Estimated by a model fitted to DFT

Q: What does ML-HSE06 give for Ti on Sn's site next to interstitial Li in alpha-SnO (space group P4/nmm)?
A: The neutral binding energy is 0.04 eV.

Q: What does surrogate HSE06 give for a complex of nitrogen substituting for antimony and a Sr_Ga substitution in zinc-blende GaSb?
A: The binding energy with the Fermi level at the valence band's top is 0.98 eV.

Task: estimate the ML-HSE06 result for a Si vacancy next to interstitial C in quartz (SiO2) (space group P3221) (remark: shallow levels aren't counted).
Answer: location of ε(0/-1) above the valence band edge 4.51 eV

Q: What does ML-predicted HSE06 give for a nearest-neighbor pair of a H_i interstitial and Mo in place of one In atom in zinc-blende InP?
A: The binding energy (positive if they attract) (Mo_In(0) + H_i(+1) → Mo_In–H_i(+1)) is 0.69 eV.

Q: What does estimated HSE06 give for Sn(i) carrying total charge +2 in bixbyite Sc2O3?
A: The long-range migration barrier is 1.64 eV.

Task: estimate the ML-predicted r2SCAN result for the +2 state of Ba in interstitial configuration in Ge (diamond-cubic).
Answer: migration energy 1.41 eV

Q: What does surrogate HSE06 give for an O interstitial beside a Mn interstitial in diamond (C)?
A: The pair binding energy (Mn_i(+1) + O_i(0) → Mn_i–O_i(+1)) is 2.25 eV.

Task: estimate the ML-estimated HSE06 result for Cl on O's site next to Na on In's site in bixbyite In2O3 (remark: shallow levels aren't counted).
Answer: thermodynamic +1/0 level above the valence band 0.6 eV

Q: What does ML-estimated r2SCAN give for interstitial platinum diffusion in CdTe (space group F-43m) (zinc-blende, charge +1)?
A: The hopping barrier for long-range diffusion is 0.49 eV.

Q: What does ML-predicted HSE06 give for one P atom in place of a host O atom directly beside the F_i defect in monoclinic HfO2 (space group P21/c) (remark: shallow levels aren't counted)?
A: The location of ε(0/-2) above the valence band edge is 3.22 eV.

Q: What does ML-estimated HSE06 give for a La_In substitution next to a Si atom occupying a Zn site in crystalline InGaZnO4, with Ga and Zn ordered in rows?
A: The neutral-state association energy is 0.13 eV.

Task: estimate the ML-HSE06 result for Mg at a Si site paired with a Li_i interstitial in silicon (remark: shallow levels aren't counted).
Answer: transition level above valence band (+1/0) 0.12 eV

Task: estimate the ML-estimated HSE06 result for the Li_B-Ta_B complex in cubic BN.
Answer: stabilization energy of the pair in Li_B(-2) + Ta_B(0) → Li_B–Ta_B(-2) 0.78 eV

Task: estimate the ML-predicted HSE06 result for the +2 state of Pt_i in Cu2O (space group Pn-3m) (cuprite).
Answer: kinetic barrier to long-range diffusion 1.1 eV

Task: estimate the surrogate r2SCAN result for Zn on Au moving with a neighbouring V_Au in fcc Au.
Answer: energy barrier for diffusion (excluding formation) 0.61 eV

Task: estimate the surrogate HSE06 result for the nearest-neighbour pair of Y occupying one Al site and a single O atom replacing N in wurtzite AlN (space group P63mc) (remark: shallow levels aren't counted).
Answer: charge transition level (+1/0) below the conduction band minimum 0.67 eV